Estimates, from a fitted model

# ML-estimated electrical resistivity [μΩ·cm]
Ir<sub>5</sub>NO<sub>3</sub> 75
Fe4N0.4O0.6 104
Fe<sub>1.13</sub>Ni<sub>1.87</sub>P 133
LaB<sub>12</sub> 12.0
Zr<sub>0.85</sub>Nb<sub>0.15</sub>Se<sub>0.9</sub> 142
LuSbRh 76
Ti0.2Nb3.8V0.904Te8 (P63/mmc) 243
Ca3.73Nd0.27Bi3 177
Ba0.8Sr0.2VSe3 508
Fe<sub>6</sub>Ta<sub>5</sub>B<sub>6</sub>P<sub>6</sub> 87
NiV<sub>2</sub>C 53
La<sub>3</sub>Ca<sub>1.4</sub>Zn<sub>0.6</sub>B<sub>2</sub>N<sub>2.92</sub> 81
EuFe<sub>2</sub>As<sub>0.9</sub>P<sub>1.1</sub> 273
IrBiLu 143
InCe<sub>2</sub>S<sub>2</sub> 141
Pt<sub>2.82</sub>Re<sub>0.18</sub>Sn<sub>4</sub> 46.5